Surrogate-model predictions.

Q: What does ML-G0W0 with spin-orbit coupling give for Mg3MoN4 (space group Pmn2_1, No. 31)?
A: The estimated E_gap is 4.78 eV.

Task: estimate the ML-HSE06 result for ZnNaIn2SiN5 (space group P2_1, No. 4).
Answer: estimated E_gap 2.02 eV

Task: estimate the ML-HSE06 result for Sr2MgAsN (space group P4/mmm, No. 123).
Answer: estimated E_gap 0.13 eV

Q: What does ML-HSE06 give for YMg3NbV4AgO16 (space group Pm, No. 6)?
A: The estimated E_gap is 2.15 eV.

Q: What does ML-HSE06 give for CuHgBe2GaTe5 (space group C2, No. 5)?
A: The estimated E_gap is 1.65 eV.

Task: estimate the ML-HSE06 result for Rh6O8S (space group R-3, No. 148).
Answer: estimated E_gap 1.85 eV

Task: estimate the ML-HSE06 result for Li4SI2 (space group I4/mmm, No. 139).
Answer: estimated E_gap 4.64 eV

Q: What does ML-HSE06 give for RbLi2(BH4)3 (space group P6222)?
A: The estimated E_gap is 7.49 eV.

Task: estimate the ML-HSE06 result for Na3Sr2UTe6 (space group P-1, No. 2).
Answer: estimated E_gap 1.40 eV

Q: What does ML-HSE06 give for Sc2Si4O11 (space group P-1)?
A: The estimated E_gap is 6.51 eV.

Q: What does ML-HSE06 give for AgScSSe (space group P3m1, No. 156)?
A: The estimated E_gap is 2.12 eV.

Task: estimate the ML-DD-RSH-CAM with spin-orbit coupling result for BaIrV2O8 (space group P-3).
Answer: estimated E_gap 2.74 eV

Q: What does ML-HSE06 give for ordered Ge0.5Si0.5Se2 (space group I-4, No. 82)?
A: The estimated E_gap is 2.51 eV.

Q: What does ML-HSE06 give for ScGa3N4 (space group Cm)?
A: The estimated E_gap is 3.42 eV.

Task: estimate the ML-HSE06 result for Tl2MnF6 (space group F-43m, No. 216).
Answer: estimated E_gap 3.14 eV

Task: estimate the ML-HSE06 result for Ba2ZrN3 (space group Fddd, No. 70).
Answer: estimated E_gap 0.20 eV

Q: What does ML-HSE06 give for C18H19ClO2 (space group P21)?
A: The estimated E_gap is 4.30 eV.

Q: What does ML-HSE06 give for Li2CaSn2Te4 (space group R-3m, No. 166)?
A: The estimated E_gap is 1.62 eV.

Task: estimate the ML-DD-r2SCANH result for LiHg2AlS4 (space group Ibca, No. 73).
Answer: estimated E_gap 2.69 eV

Task: estimate the ML-HSE06 result for CsAl2Hf2F15 (space group C2, No. 5).
Answer: estimated E_gap 9.33 eV

Q: What does ML-HSE06 give for Cs2ReBr6 (space group Aea2, No. 41)?
A: The estimated E_gap is 2.66 eV.

Q: What does ML-GW (G0W0 from r2SCAN) give for potassium yttrium sulfate (KY(SO4)2) (space group R-3, No. 148)?
A: The estimated E_gap is 9.78 eV.

Q: What does ML-HSE06+D3 give for Cu2GeSiO6 (space group Pmmn)?
A: The estimated E_gap is 4.40 eV.

Task: estimate the ML-HSE06 result for Cr2RuS5 (space group Imm2, No. 44).
Answer: estimated E_gap 0.33 eV